Approximate values: calculated results with some random noise added.

Modelling the Mg(Ga)-Sn(Ga) associate in β-Ga2O3 (C2/m, no. 12) with approximate HSE06 hybrid DFT, one finds that the ε(1+/0) − Ev is 0.38 eV.
With exchange and correlation described by approximate r2SCAN meta-GGA, the ε(4+/2+) − Ev for the F(O)-N(O) associate in beta-Ga2O3 (remark: F_O–N_O(+4) may not be converged) is about -0.09 eV.
The value we adopt for the approximate PBE0 ε(1+/1-) − Ev of the Al(La)-Zr(La) associate in hexagonal La2O3 is about 4.5 eV.
We consider the O(C)-V(C) associate in 4H-SiC, for which the approximate r2SCAN meta-GGA ε(0/1-) − Ev is about 2.05 eV.
